Properties predicted by machine learning for materials that may not exist:

At the ML-DFT (r2SCAN) level, Mg5Rh4Cu (P4/mmm) shows a mean ε2 over 800–2500 nm (interband only, no Drude term) of 28.8.
According to ML-r2SCAN+rVV10, TiAl(101) on V-ended VB2(0001) (aluminium diboride structure) (remark: this method failed a lab check) has a work of adhesion (capped at twice the metal surface energy) of 4.18 J m-2.
According to ML-DFT (r2SCAN), La12Pt5Sn (Immm) has a binding energy per atom relative to free atoms (SOC included) of 5.03 eV atom⁻¹.
At the ML-DFT (r2SCAN) level, Mg8Al2Ir (C2/m) shows an A^U of 1.12.
According to ML-r2SCAN+rVV10, C22H24MnN14O6 (P-1) has a splitting between the top valence band and the next same-spin band of 0.261 eV.
At the ML-DFT (r2SCAN) level, NbBiS2O2 (C2/m) shows a F_vib(1000 K) of -313 meV atom⁻¹.
At the ML-DFT (r2SCAN) level, Zn3ScSb3 (Pnma) shows an n-type DOS effective mass of 0.96 mₑ.
At the ML-DFT (PBEsol) level, a neutral palladium monovacancy (V_{Pd}) in ThPd3Be2 (P6/mmm) shows a vacancy-induced change in total magnetic moment of -0.001 μ_B.
At the ML-r2SCAN+U level, Mn4As3Pt2O18 (P-6m2) shows a maximum on-site magnetic moment of 3.41 μ_B.
At the ML-r2SCAN with spin–orbit coupling level, Zn2AlGaO5 (Cm) shows a bandgap (r2SCAN, SOC included) of 2.42 eV.
According to ML-DFT (r2SCAN), PbW3C2O9 (Pmn21) has a longitudinal piezoelectric d constant maximised over direction of 6.0 pC/N.
According to ML-r2SCAN+rVV10, Ag2WSe4 (I-42m) has a F_vib(100 K) of 17.1 meV atom⁻¹.
At the ML-r2SCAN shifted to the HSE06 gap level, C15H13N3O5 (P-1) shows an optical birefringence at 589 nm of 0.59.
At the ML-DFT (r2SCAN) level, La3AuGa2 (P4/mmm) shows a Poisson ratio of 0.337.
At the ML-DFT (r2SCAN) level, SrScAg (P4/nmm) shows an average acoustic velocity of 1.93 km s⁻¹.
At the ML-DFT (r2SCAN) level, La2Pt4Sn3Ge (P-4m2) shows a visible transmittance T_vis at a film thickness of 10 nm of 35.7 %.
According to ML-DFT (r2SCAN), Y21Mg27Ag6Sb4Pd2 (P4/mmm) has an rms band velocity at the Fermi level of 3.04 ×10⁵ m/s.
According to ML-DFT (r2SCAN), HfZrCuGe (F-43m) has an ε_2^inter(1 eV) of 32.3.
At the ML-DFT (r2SCAN) level, Sc5C4N (R-3m) shows an rms band velocity at the Fermi level of 3.89 ×10⁵ m/s.
At the ML-hybrid DFT (HSE06) level, NiFe2SiO6 (Pbca) shows a birefringence of 0.065.
At the ML-DFT (r2SCAN) level, Mg2In4Si3 (Cmce) shows an optical reflectivity R at 650 nm of 71.3 %.
According to ML-DFT (r2SCAN), SrAg6Sb4 (P-6) has a D(E_F) of 0.343 per eV per atom.
At the ML-DFT (r2SCAN) level, RbPt2S3 (R-3m) (temp. 300 K) shows a percentage share of four-phonon interactions in the scattering of heat-conducting phonons of 13.7.
At the ML-DFT (r2SCAN) level, GeHo2Se4 (Fd-3m) (temp. 300 K) shows a lattice thermal conductivity of 1.80 W m-1 K-1.